Estimates for ideal, clean interfaces

R$\bar{3}$m RbLaO$_2$(10$\bar{1}$4) deposited on F$\bar{4}$3m BeSe(110) by estimated r²SCAN+rVV10 → work of separation (WoS) 0.5 J/m²
Pm-3m TiRu(100) on P21/m TaSe3(10-1) by estimated r²SCAN+rVV10 → work of separation (WoS) 2.8 J/m²